ML estimates for known or invented materials:

Co4Pd2Pt (150) [No. 65]
functional: ML-RPBE
adsorption energy of S by RPBE: -1.56 eV

I-42d MgGeP2(001) on Fm-3m Cu(110), fit 4
functional: ML-r2SCAN+rVV10
remark: this method failed a lab check
work of separation: 2.37 J/m²

BaSc3Zn2PSe4 [No. 65]
functional: ML-HSE06 hybrid DFT
predicted band gap: 0.00 eV

MgGa2S3O [No. 8]
functional: ML-r2SCAN meta-GGA
hole mass: 1.40 m_e